Y7As3 (No. 186)
functional: ML-r2SCAN+rVV10
worst-axis ρ0λ: 94 ×10⁻¹⁶ Ω m²

Ga4FeGeW4 (No. 166)
functional: ML-r2SCAN meta-GGA
worst-axis ρ0λ: 39.6 ×10⁻¹⁶ Ω m²

MgIn7Ge2Ir2 (No. 139)
functional: ML-r2SCAN meta-GGA
worst-axis ρ0λ: 24.4 ×10⁻¹⁶ Ω m²

Pd3ZnSi2 (No. 191)
functional: ML-r2SCAN meta-GGA
worst-axis ρ0λ: 18.6 ×10⁻¹⁶ Ω m²